Calculated results with some random noise added

{"formula": "Cu", "sg": "Fm-3m", "case": "mobile interstitial C, fcc", "xc": "approximate r2SCAN", "kinetic barrier to long-range diffusion (in all three dimensions) [eV]": 1.05}
{"formula": "zinc-blende InP", "sg": "F-43m", "case": "Be atom occupying an In site next to O replacing a P atom", "xc": "approximate HSE06", "stabilization energy of the pair in Be_In(-1) + O_P(+1) → Be_In–O_P(0) [eV]": 0.63}
{"formula": "4H-SiC", "case": "vacancy of C next to a vacancy of C", "xc": "approximate HSE06", "+2/+1 level relative to the VBM [eV]": 0.69}
{"formula": "Si2N2O", "sg": "Cmc21", "case": "As on interstitial sites in charge state +1, orthorhombic", "xc": "approximate r2SCAN", "remark": "At the highest saddle the closed shell isn't the lowest electronic state; If the spin changes on the way, to 2 unpaired electrons, the barrier in r2SCAN could be as low as 0.53 eV; If the spin changes on the way, to 2 unpaired electrons, the barrier in HSE06 could be as low as 0.58 eV", "long-range migration barrier (along [0 0 1]) [eV]": 0.93}